Approximate values from a learned model (not simulated directly)

ML-r²SCAN run on GaZnZr4 in P4/mcc finished: Debye sound velocity vD = 2.71 km s⁻¹
ML-r2SCAN+rVV10 run on BaLaPdGa in R3m finished: Debye sound velocity vD = 1.23 km s⁻¹
ML-r2SCAN+rVV10 run on ordered Ra4As2.5Sb0.5 in R3 finished: Debye sound velocity vD = 1.61 km s⁻¹
ML-r²SCAN run on Sc5Ga6P6Ru2 in P-3 finished: Debye sound velocity vD = 3.82 km s⁻¹
ML-r2SCAN+rVV10 run on K2GeSe3 in P-1 finished: Debye sound velocity vD = 1.72 km s⁻¹
ML-r²SCAN run on Ga6Ca5 in Cmmm finished: Debye sound velocity vD = 2.99 km s⁻¹
ML-r²SCAN run on KLuPdO3 in Aea2 finished: Debye sound velocity vD = 2.90 km s⁻¹
ML-r2SCAN+rVV10 run on PdSe2O8 in C2/m finished: Debye sound velocity vD = 1.87 km s⁻¹
ML-r²SCAN run on RuPdF5 in P-1 finished: Debye sound velocity vD = 2.06 km s⁻¹
ML-r²SCAN run on Cs5GeP3 in P21/c finished: Debye sound velocity vD = 1.61 km s⁻¹
ML-r²SCAN run on Au3Pt2CdLa3 in Pm finished: Debye sound velocity vD = 1.69 km s⁻¹
ML-r²SCAN run on Li2Hf15Al4 in Immm finished: Debye sound velocity vD = 2.50 km s⁻¹
ML-r²SCAN run on AuInPb in P1 finished: Debye sound velocity vD = 1.22 km s⁻¹
ML-r2SCAN+rVV10 run on V6Sc3Sb7S2 in P42/nmc finished: Debye sound velocity vD = 3.24 km s⁻¹
ML-r²SCAN run on Ti5Si5W3 in P4/mbm finished: Debye sound velocity vD = 4.34 km s⁻¹
ML-r²SCAN run on BaSrPdO3 in R3m finished: Debye sound velocity vD = 2.91 km s⁻¹
ML-r²SCAN run on BeYSi in P2/c finished: Debye sound velocity vD = 5.11 km s⁻¹
ML-r²SCAN run on Al2Fe2Mg in P-3m1 finished: Debye sound velocity vD = 4.14 km s⁻¹
ML-r2SCAN+U run on AlFeV2O6 in P1 finished: Debye sound velocity vD = 4.77 km s⁻¹
ML-r²SCAN run on Bi2MnY3Hf3 in P-62m finished: Debye sound velocity vD = 2.39 km s⁻¹
ML-r²SCAN run on SrZn2GeSb in P4/nmm finished: Debye sound velocity vD = 2.33 km s⁻¹
ML-r²SCAN run on ordered HfTa0.5Nb2.5 in I4/mmm finished: Debye sound velocity vD = 1.96 km s⁻¹
ML-r²SCAN run on AlIn2Ag4 in Cm finished: Debye sound velocity vD = 1.68 km s⁻¹
ML-r2SCAN+rVV10 run on C10H16CdP2O4S4 in P-1 finished: Debye sound velocity vD = 1.91 km s⁻¹
ML-r²SCAN run on ordered Sr0.25Ca0.75Sb in P-62m finished: Debye sound velocity vD = 2.49 km s⁻¹
ML-r²SCAN run on TmNiSi2 in Cmcm finished: Debye sound velocity vD = 3.42 km s⁻¹
ML-r²SCAN run on Ti2Rh3In in Cmmm finished: Debye sound velocity vD = 2.81 km s⁻¹
ML-r²SCAN run on Mg4Ir2Cu in R-3m finished: Debye sound velocity vD = 2.54 km s⁻¹
ML-r2SCAN+rVV10 run on Sr2SnS3F2 in Pnma finished: Debye sound velocity vD = 2.90 km s⁻¹
ML-r²SCAN run on Pt3PdCu4 in P4/mmm finished: Debye sound velocity vD = 2.22 km s⁻¹
ML-r2SCAN+rVV10 run on C4H5PtP9 in P21/c finished: Debye sound velocity vD = 2.62 km s⁻¹
ML-r2SCAN+U run on ScCoB5O10 in P21/c finished: Debye sound velocity vD = 5.26 km s⁻¹